Estimated by a model fitted to DFT

| compound | method | remark | work of separation [J/m^2] |
|---|---|---|---|
| ScS(100) on BaCu4S3(010) | estimated r²SCAN+rVV10 | this method failed a lab check: work of separation | 0.45 |
| Pnma PdSi(101) on Im-3m Nb(110) | estimated r²SCAN+rVV10 | - | 3.62 |
| Ni(110) on Ir2P(110) | estimated r²SCAN+rVV10 | - | 3.77 |
| P-6m2 LiPd(10-10) on P-6m2 WN(0001) | estimated r²SCAN+rVV10 | - | 4.17 |